A fitted model's guesses for known or invented materials (not calculations)

Ge₃Se₅ [#59] was studied in ML-r²SCAN, where its bulk modulus equals 22.8 GPa.
NiZrF₆ [#225] was studied in ML-r2SCAN+U+rVV10, where its bulk modulus equals 91 GPa.
ZrGa5Cu7Ni2Pd [Imm2] was studied in ML-r²SCAN, where its bulk modulus equals 153 GPa.
Pr₂TeSe₂ [#62] was studied in ML-r²SCAN, where its bulk modulus equals 58 GPa.
Within ML-r2SCAN+U, Rb₈Ni₅Hg₂F₂₂ [#160] is found to have a bulk modulus of 58 GPa.
Within ML-r²SCAN, CsY2MgScAs8Ru7 [R-3] is found to have a bulk modulus of 77 GPa.
Within ML-r2SCAN+rVV10, Sc₂NbB₄ [#44] is found to have a bulk modulus of 190 GPa.
Within ML-r²SCAN, Zn23Co8BiMo4 [P4/mmm] is found to have a bulk modulus of 125 GPa.
Within ML-r²SCAN, Sc3IrO [R-3c] is found to have a bulk modulus of 138 GPa.
Sr₃CoTaO₇ [#42] was studied in ML-r²SCAN, where its bulk modulus equals 136 GPa.
MgGe₂B₁₂ [#62] was studied in ML-r2SCAN+rVV10, where its bulk modulus equals 169 GPa.
C₁₀H₁₁FPt [#4] was studied in ML-r2SCAN+rVV10, where its bulk modulus equals 11.5 GPa.
Within ML-r²SCAN, NaLiTiF₆ [#67] is found to have a bulk modulus of 44.9 GPa.
BiSb₃ [#160] was studied in ML-r²SCAN, where its bulk modulus equals 29.9 GPa.
WMo₃Te₂Se₆ [#187] was studied in ML-r2SCAN+rVV10, where its bulk modulus equals 48.5 GPa.
Within ML-r²SCAN, KPt2Sn [Pmmn] is found to have a bulk modulus of 38.7 GPa.